Ni2PdGa3(101) in P4/mmm by ML-LDA -> workfunction 4.86 eV
LaTa3N6 in P21/m, N vacancy by ML-HSE06 (remark: further charges may be stable) -> acceptor level (0/-) above Ev 1.54 eV
CoSi4Sc in I4/mcm by ML-r2SCAN -> rigidity modulus 86 GPa
Nb3SI7 in C2/m by ML-r²SCAN+D4 -> K0 21.8 GPa